Machine-learning estimates for materials that may not exist

RbLuTe2 (space group R-3m) / ML-r2SCAN+rVV10 and r2SCAN / average LO phonon energy: 18.8 meV
K4Si3Ag3O15 (space group C2/m) / ML-r2SCAN meta-GGA / average LO phonon energy: 40.6 meV
tetragonal zinc bismuth indium oxide (Zn2BiInO6) (space group P4/mcc) / ML-r2SCAN meta-GGA / average LO phonon energy: 52.6 meV
orthorhombic BaF4H4NaP (space group Pna2_1) / ML-r2SCAN meta-GGA / average LO phonon energy: 38.9 meV
NH4LiBeF4 (space group Pna21) / ML-r2SCAN meta-GGA / average LO phonon energy: 61.7 meV
rhombohedral nickel molybdenum oxide (Ni3MoO6) (space group R-3) / ML-r2SCAN meta-GGA / average LO phonon energy: 66.2 meV
Sr2CdGe3(PO4)6 (space group C2/c) / ML-r2SCAN meta-GGA / average LO phonon energy: 54.5 meV
triclinic C22H38N2O6S2 (space group P-1) / ML-r2SCAN meta-GGA / average LO phonon energy: 44.5 meV
hexagonal strontium beryllium tin oxide (SrBe4SnO7) (space group P6_3mc) / ML-r2SCAN+rVV10 and r2SCAN / average LO phonon energy: 71.6 meV
triclinic cesium potassium palladium telluride (CsKPdTe2) (space group P1) / ML-r2SCAN+rVV10 and r2SCAN / average LO phonon energy: 12.0 meV
Eu2Mo3O12 (space group C2/c) / ML-r2SCAN meta-GGA / average LO phonon energy: 54.6 meV
trigonal Ba2GeH6O (space group P-3m1) / ML-r2SCAN meta-GGA / average LO phonon energy: 52.4 meV
triclinic F6Hf2O4PbZr (space group P-1) / ML-r2SCAN meta-GGA / average LO phonon energy: 54.7 meV
tetragonal sodium cesium aluminum telluride (Na2CsAlTe4) (space group I-4) / ML-r2SCAN+rVV10 and r2SCAN / average LO phonon energy: 15.1 meV
orthorhombic Ba3Se4Sr3Te4Zn2 (space group Cmmm) / ML-r2SCAN+rVV10 and r2SCAN / average LO phonon energy: 18.9 meV
BaLiAg2TeF5 (space group P-1) / ML-r2SCAN meta-GGA / average LO phonon energy: 30.9 meV
monoclinic cadmium zinc sulfide (Cd2ZnS3) (space group Cc) / ML-r2SCAN meta-GGA / average LO phonon energy: 37.1 meV
TlIn26P27 (space group F-43m) / ML-r2SCAN meta-GGA / average LO phonon energy: 40.3 meV
monoclinic Be8Ga3InN16P4 (space group P2_1) / ML-r2SCAN meta-GGA / average LO phonon energy: 97.8 meV
trigonal calcium cadmium oxide (Ca2CdO3) (space group P-3m1) / ML-r2SCAN meta-GGA / average LO phonon energy: 63.2 meV
Zr2O(AsO4)2 (space group C2/m) / ML-r2SCAN meta-GGA / average LO phonon energy: 72.4 meV
LiSbO2 (space group P21/c) / ML-r2SCAN meta-GGA / average LO phonon energy: 65.2 meV
monoclinic IrBr3 (iridium tribromide) (space group C2/m) / ML-r2SCAN+rVV10 and r2SCAN / average LO phonon energy: 21.9 meV
MgAgScSe3 (space group P21/m) / ML-r2SCAN meta-GGA / average LO phonon energy: 28.1 meV